ML-r²SCAN with HSE06 band edges predicts that P vacancy in Mg2CdP2 [P3m1] (in the growth that favours it most) (remark: further charges may be stable) has a defect formation enthalpy with the Fermi energy at midgap of 1.7 eV.
ML-r²SCAN predicts that the (001) surface of ScFe6Ge [P4/mmm] has a surface energy per unit area of 1.7 J m-2.